Estimates, from a fitted model

compound | ML-estimated band gap energy [electron-volts]
RbEuS$_{1.7}$Se$_{0.3}$O$_{8}$: 2.80
Gd$_{2}$CoAg$_{2}$(SN)$_{2}$: 1.43
Bi$_{2}$Li$_{2}$Se$_{6}$Sn: 0.72
CdAl$_{2}$S$_{3.8}$Se$_{0.2}$: 3.79
CrBiSe3 [Pnma]: 0.42
Al4S0.75Se2.25: 1.75
PrErSe$_{3}$: 1.60
Sr$_{5}$BMoIN$_{6}$: 2.28
Ca$_{2}$SnTe$_{2}$S$_{2}$: 1.29
Rb$_{2}$Zn$_{3}$Se$_{4}$: 3.04
LaTlS$_{2}$: 2.46
BiZnPO: 0.75
Ag$_{2}$In$_{2}$SiSe$_{5.1}$S$_{0.9}$ [#9]: 1.83
Zn0.375Cd0.375In2.1Ag0.2Te4: 0.96
Nd2CoTeO6: 2.42
Al$_{1.2}$Ga$_{0.8}$NiO$_{4}$: 3.71
Cs$_{2}$Sn$_{0.2}$Mo$_{0.8}$P$_{2}$Se$_{6}$: 1.38
NaAl$_{3}$P$_{2}$S$_{10}$: 3.43
Sm$_{2.97}$Eu$_{0.03}$Re$_{2}$O$_{9}$: 0.60
EuNaPO$_{4}$: 3.12
Al0.3Ga0.7P: 2.35
PrTi2SnIO10: 3.19
Sr1.58La0.42CrWO6: 0.90
Hg$_{2}$GaAgSe$_{4}$: 0.61
K$_{6}$Zr$_{2}$S$_{6}$O: 3.12
IrSiTe: 0.96
Si$_{0.23}$Ge$_{0.77}$: 0.95
As0.18P5.82Re: 0.65
ZnGe$_{0.05}$Sb$_{1.95}$: 0.62
Rb$_{2}$TiSiAg$_{10}$S$_{10}$: 1.82
Cu$_{2}$ZnSn$_{0.24}$Ge$_{0.76}$S$_{4}$: 1.96
SrIn$_{2}$Ti$_{3}$O$_{10}$: 3.24